Output of a DFT surrogate for known or invented materials (not simulated directly).

* YOS(110) (Cmce) with an α-Al(110) overlayer, lattice match 2: ML-r2SCAN+rVV10 with HSE06 band edges (remark: this method failed a lab check) n-type Schottky barrier height 1.22 eV
* tetragonal PtS(101) with a tetragonal Hf₃Ge(100) overlayer: ML-r2SCAN+rVV10 with HSE06 band edges (remark: this method failed a lab check) n-type Schottky barrier height 0.73 eV
* rhombohedral CdCl₂(0001) with a B2 TbMg(111) overlayer, lattice match 2: ML-r2SCAN+rVV10 with HSE06 band edges (remark: this method failed a lab check; 4f levels left out) n-type Schottky barrier height 0.39 eV
* tetragonal AlGaAs₂(100) [zincblende (110)] with a cubic Laves phase HfMo₂(110) overlayer: ML-r2SCAN+rVV10 with HSE06 band edges (remark: this method failed a lab check) n-type Schottky barrier height 0.82 eV
* Cmcm TaB(111) on Pnma TaVO5(100): ML-r2SCAN+rVV10 with HSE06 band edges (remark: this method failed a lab check) n-type Schottky barrier height 0.10 eV
* cubic C(111) with a marcasite-type NiSb₂(010) overlayer: ML-r2SCAN+rVV10 with HSE06 band edges (remark: this method failed a lab check) n-type Schottky barrier height 4.17 eV
* P63/mmc AuSn(10-10) on Fd-3m C(110), fit 4: ML-r2SCAN+rVV10 with HSE06 band edges (remark: this method failed a lab check) n-type Schottky barrier height 4.12 eV
* Cmcm NiB(010) on F-43m AlAs(110): ML-r2SCAN+rVV10 with HSE06 band edges (remark: this method failed a lab check) n-type Schottky barrier height 0.99 eV
* orthorhombic GeSe(100) with a B2 ErMg(100) overlayer: ML-r2SCAN+rVV10 with HSE06 band edges (remark: this method failed a lab check; 4f levels left out) n-type Schottky barrier height 0.30 eV
* cubic SrF₂(111) with a rhombohedral PtTe(0001) overlayer: ML-r2SCAN+rVV10 with HSE06 band edges (remark: this method failed a lab check) n-type Schottky barrier height 4.42 eV
* orthorhombic SrBi₂Ta₂O₉(100) with a cubic SrPd₂(100) overlayer: ML-r2SCAN+rVV10 with HSE06 band edges (remark: this method failed a lab check) n-type Schottky barrier height 0.63 eV
* Pnnm CrB4(001) on Pnma CaH2(001): ML-r2SCAN+rVV10 with HSE06 band edges (remark: this method failed a lab check) n-type Schottky barrier height 1.36 eV